{"formula": "cubic magnesium aluminate (111)/cubic gallium antimonide (100)", "xc": "ML-r2SCAN+rVV10", "remark": "this method failed a lab check", "work of separation [J/m²]": 1.91}
{"formula": "P4/mmm PdHg(101) on Fd-3m Ge(111)", "xc": "ML-r2SCAN+rVV10", "remark": "this method failed a lab check", "work of separation [J/m²]": 1.97}
{"formula": "rhombohedral alumina(01-12)/cubic indium antimonide (111)A", "xc": "ML-r2SCAN+rVV10", "remark": "this method failed a lab check", "work of separation [J/m²]": 0.61}
{"formula": "cubic cadmium sulfide (110)/tetragonal lanthanum oxychloride (001)", "xc": "ML-r2SCAN+rVV10", "remark": "this method failed a lab check", "work of separation [J/m²]": 0.34}
{"formula": "C15 YRh2(100)/tetragonal bismuth oxyselenide (103), coincidence cell 2", "xc": "ML-r2SCAN+rVV10", "remark": "this method failed a lab check", "work of separation [J/m²]": 2.42}
{"formula": "tetragonal praseodymium oxyiodide (001)/cubic hafnium nitride (100)", "xc": "ML-r2SCAN+rVV10", "remark": "this method failed a lab check", "work of separation [J/m²]": 0.59}
{"formula": "AuCu3-type TmIn3(111)/orthorhombic platinum dioxide (100)", "xc": "ML-r2SCAN+rVV10", "remark": "this method failed a lab check", "work of separation [J/m²]": 4.00}
{"formula": "hexagonal tungsten mononitride (0001)/rhombohedral KErTe2(10-11)", "xc": "ML-r2SCAN+rVV10", "remark": "this method failed a lab check", "work of separation [J/m²]": 1.49}
{"formula": "hexagonal terbium(10-11)/trigonal Hf2N2S(01-11)", "xc": "ML-r2SCAN+rVV10", "remark": "this method failed a lab check", "work of separation [J/m²]": 2.36}
{"formula": "cubic LuPd(111)/orthorhombic zirconium digermanide (021)", "xc": "ML-r2SCAN+rVV10", "remark": "this method failed a lab check", "work of separation [J/m²]": 2.67}
{"formula": "cubic vanadium dihydride (111)/orthorhombic InSbS3(001)", "xc": "ML-r2SCAN+rVV10", "remark": "this method failed a lab check", "work of separation [J/m²]": 0.50}
{"formula": "rhombohedral thallium antimony telluride (11-20)/tetragonal hafnium oxide (001)", "xc": "ML-r2SCAN+rVV10", "remark": "this method failed a lab check", "work of separation [J/m²]": 0.40}